Crystal; Symmetry; Method; Hole effective mass m_p* [mₑ]
Ca₂AlRuO₆; P4/mmm; ML-r2SCAN meta-GGA; 1.66
Y₄InIr₃Cl₈F₄; C2/m; ML-r²SCAN+rVV10; 1.79
KBiTi₂O₆; P4mm; ML-r2SCAN meta-GGA; 1.54
Zr₉As₈P₃Pt₆Rh₃; P4̄b2; ML-r2SCAN meta-GGA; 0.86
Rb2ZrBr6; Fm-3m; ML-r²SCAN+rVV10; 1.44
Cs3NaLi6ThSi8O23; P-1; ML-r²SCAN+rVV10; 13.4
GeTaWS₇; P1; ML-r²SCAN+rVV10; 3.04
CsNaOsO₄; I4̄; ML-r²SCAN+rVV10; 24.2
TaOF3; I41/acd; ML-r²SCAN+rVV10; 2.57
CsTcF₈; P4/nmm; ML-r2SCAN meta-GGA; 20.8
AcMo₃(BO₃)₄; P1̄; ML-r²SCAN+U; 9.0
scandium orthoniobate (ScNbO₄); C2/c; ML-r2SCAN meta-GGA; 2.18